Li2Sn2Se3 (C2/c) by ML-rev-vdW-DF2 -> density 4.73 g/cm³
Dy6Ru2Co (C2/m) by ML-r2SCAN meta-GGA -> resistivity times mean free path along worst axis 35.7 ×10⁻¹⁶ Ω m²
In2Fe12Cu12Ag (P-6c2) by ML-revTPSS -> states at Fermi level 0.595 per eV per atom
Co2Si3 (P63/mmc) by ML-r2SCAN meta-GGA -> interband ε2 (3 eV) 10.3
K₂ZrAs₂S₆ (P3̄) by ML-r2SCAN+rVV10 -> vibrational free energy (1000 K) -392 meV/atom
GST124(0001) on copper gallium sulfide (110) by ML-r2SCAN+rVV10 with HSE06 band edges -> conduction offset (film less substrate) -1.24 eV
C₃H₁₀NI (P2₁/m) by ML-r2SCAN+rVV10 -> distance to the next valence band 0.001 eV
SrLaZn₂ (P4/mmm) by ML-r2SCAN meta-GGA -> elastic constant (C13) 25 GPa
K₂VF₄ (I4/mmm) by ML-r2SCAN meta-GGA -> density 3.09 g/cm³
Sr2Ca2Bi2Se (I4/mmm) by ML-r2SCAN meta-GGA -> r2SCAN gap without the coupling 0.98 eV
LiEuO₂ (Pnma) by ML-r2SCAN meta-GGA -> electron polaron binding 221 meV
B₁₂H₁₀MnN₂O₆ (Cm) by ML-r2SCAN+rVV10 -> largest spin moment within a sphere 4.18 μB
HfTaGe₂As₂ (P4mm) by ML-r2SCAN meta-GGA -> colour CIELAB (L*) 74.5
Mg₃Bi₁₄O₂₄ (Cm) by ML-HSE06 hybrid DFT -> magnetic moment 0.000 μB per atom
Ti2Al3Co (R-3m) by ML-r2SCAN meta-GGA -> reflectance (450 nm) 48.2 %
Ta₂Cu₅P (Pbam) by ML-r2SCAN meta-GGA -> states at the Fermi level 0.398 per eV per atom